Estimates for ideal, clean interfaces

We ran surrogate r²SCAN+rVV10 on PdCu₃(100) (Pm3̄m) with a Co₂FeAl(100) (Fm3̄m) overlayer and found that its W_sep is 3.28 J m-2. When CoF₂(100) (P4₂/mnm) with a RhSi(100) (P2₁3) overlayer is calculated with surrogate r²SCAN+rVV10 (remark: this method failed a lab check: work of separation), the W_sep is 0.6 J m-2. When Pnnm NiSb2(010) on P21/c As2Se3(010) is calculated with surrogate r²SCAN+rVV10 (remark: this method failed a lab check: work of separation), the W_sep is 0.33 J m-2. When Mo₃B₂(201) (P4/mbm) with a MgCu₂(110) (Fd3̄m) overlayer is calculated with surrogate r²SCAN+rVV10, the W_sep is 3.43 J m-2. When Zr(101̄1) (P6₃/mmc) with a Ti₅Si₃(101̄0) (P6₃/mcm) overlayer is calculated with surrogate r²SCAN+rVV10, the W_sep is 3.9 J m-2. When Co(0001) on PtSi(011) (MnP structure) is calculated with surrogate r²SCAN+rVV10 (remark: this method has passed no lab check, and failed one on pairs that react), the W_sep is 3.22 J m-2. When Ga₂O₃(100) (C2/m) with a V(100) (Im3̄m) overlayer is calculated with surrogate r²SCAN+rVV10 (remark: this method failed a lab check: work of separation), the W_sep is 2.67 J m-2. When Mg₂PN₃(100) (Cmc2₁) with a SnO₂(101) (P4₂/mnm) overlayer is calculated with surrogate r²SCAN+rVV10, the W_sep is 2.43 J m-2. When Ti₂C(110) (Fd3̄m) with a NiAs(101̄1) (P6₃/mmc) overlayer is calculated with surrogate r²SCAN+rVV10, the W_sep is 4.46 J m-2. When AgGaSe₂(101) (I4̄2d) with a NiMnSb(110) (F4̄3m) overlayer is calculated with surrogate r²SCAN+rVV10 (remark: this method failed a lab check: work of separation), the W_sep is 1.15 J m-2. We ran surrogate r²SCAN+rVV10 on ZnGa₂O₄(100) (Fd3̄m) with a PaAs(100) (Fm3̄m) overlayer (remark: this method failed a lab check: work of separation) and found that its W_sep is 3.32 J m-2. We ran surrogate r²SCAN+rVV10 on P6/mmm LaCu2(0001) on Pm-3m TbMg(100) and found that its W_sep is 2.51 J m-2. When TaSi₂(0001) (P6₄22) with a Mg(101̄0) (P6₃/mmc) overlayer is calculated with surrogate r²SCAN+rVV10, the W_sep is 2.08 J m-2. We ran surrogate r²SCAN+rVV10 on Nb₅N₆(0001) (P6₃/mcm) with a SrPd₅(112̄1) (P6/mmm) overlayer and found that its W_sep is 2.78 J m-2. We ran surrogate r²SCAN+rVV10 on Fd-3m NdMg2(100) on P6/mmm NdGa2(10-12) and found that its W_sep is 2.28 J m-2. When Sn(100) deposited on ζ-Fe2N-type W₂C(101) is calculated with surrogate r²SCAN+rVV10 (remark: this method has passed no lab check, and failed one on pairs that react), the W_sep is 2.47 J m-2. When PbSe(100) (Fm3̄m) with a Cr(100) (Im3̄m) overlayer is calculated with surrogate r²SCAN+rVV10 (remark: this method failed a lab check: work of separation), the W_sep is 2.09 J m-2. When TaGe₂(0001) (P6₂22) with a TiRu(100) (Pm3̄m) overlayer is calculated with surrogate r²SCAN+rVV10, the W_sep is 4.47 J m-2. When TaP(103) (I4₁md) with a TaAs(101) (I4₁md) overlayer is calculated with surrogate r²SCAN+rVV10, the W_sep is 2.17 J m-2. When Pm-3m PrHg(110) on Pnnm NiSb2(101) is calculated with surrogate r²SCAN+rVV10, the W_sep is 1.87 J m-2. We ran surrogate r²SCAN+rVV10 on Ba₂NF(0001) (R3̄m) with a CdCl₂(0001) (R3̄m) overlayer and found that its W_sep is 0.58 J m-2. We ran surrogate r²SCAN+rVV10 on Ir(001) deposited on spinel-type ZnAl₂O₄(001) (remark: this method failed a lab check: a work of adhesion's change between two substrates) and found that its W_sep is 1.24 J m-2. We ran surrogate r²SCAN+rVV10 on RuAl(110) deposited on fluorite-type SrF₂(111) (remark: this method failed a lab check: a work of adhesion's change between two substrates) and found that its W_sep is 0.49 J m-2. When Pnma IrSi(101) on R-3m Bi4Se3(0001) is calculated with surrogate r²SCAN+rVV10, the W_sep is 0.97 J m-2.